Surrogate-model predictions

{"compound": "4H-SiC", "space_group": "P63mc", "system": "Sc on Si's site next to interstitial H", "method": "ML-predicted HSE06", "association energy for Sc_Si′ + H_i′ ⇌ (Sc_Si-H_i)′′ (isolated defects minus complex) [eV]": -0.02}
{"compound": "rutile SnO2", "space_group": "P42/mnm", "system": "interstitial N next to interstitial Ni", "method": "ML-predicted HSE06", "remark": "shallow levels aren't counted", "ε(+/2+) − Ev [eV]": 1.1}
{"compound": "monoclinic ZrO2", "system": "pair made of interstitial Cl and a Sr-for-Zr substitution", "method": "ML-HSE06", "association energy for Sr_Zr′′ + Cl_i× ⇌ (Sr_Zr-Cl_i)′′ (isolated defects minus complex) [eV]": 0.67}
{"compound": "monoclinic HfO2", "system": "pair made of interstitial Cu and a Br-for-O substitution", "method": "ML-HSE06", "association energy for Br_O′ + Cu_i′ ⇌ (Br_O-Cu_i)′′ (isolated defects minus complex) [eV]": 0.68}
{"compound": "diamond cubic Si", "space_group": "Fd-3m", "system": "interstitial C next to interstitial Si", "method": "surrogate HSE06", "association energy for C_i× + Si_i× ⇌ (C_i-Si_i)× (isolated defects minus complex) [eV]": 3.27}
{"compound": "wurtzite GaN", "system": "pair made of interstitial K and a Ca-for-Ga substitution", "method": "ML-predicted HSE06", "association energy for Fermi energy at the valence band edge (isolated defects minus complex) [eV]": 0.33}
{"compound": "wurtzite ZnO", "space_group": "P63mc", "system": "Lu on Zn's site next to interstitial Zn", "method": "ML-predicted HSE06", "association energy for neutral defects (isolated defects minus complex) [eV]": -0.27}
{"compound": "rutile TiO2", "space_group": "P42/mnm", "system": "pair made of an Y-for-Ti substitution and a Cu-for-Ti substitution", "method": "ML-HSE06", "association energy for Fermi energy at mid-gap (isolated defects minus complex) [eV]": 0.03}